Estimates, from a fitted model

ML-estimated volume per atom [Å³/atom]
Na5GeSb3 (P21/c) = 29
CaP4Pt3N12 = 13.6
CdYbKSbP = 27
Mn2AsB2 = 10.4
SrV2Ni3H2O10 = 11.0
B2HNb7O24Tl2 = 12.2
ZnCs4I6 = 48
ZnP2H12B4C3O8 = 9.9
YPRu (Pnma) = 17.3
CuPd2Se3 = 19.4
AgYHfTe4 = 30
TaS = 15.6
Ru0.9Re0.1O2 = 10.4
Mn3Ge2H12N4O7 = 9.7
Na5GaTe2O8 = 14.4
CaHoRbO3 = 16.3
Sr9RbAs6Cl13O16 = 19.9
Zr3Al0.6Ge0.4N = 17.1
SnPd3As7 = 19.4
K2RbFePdCl8 = 27
MgK3O2 = 21
C8HF6Br2O3Os (P-421m) = 15.9
GaCa3As3 = 25
Ti0.82Nb0.18O0.0018 = 17.6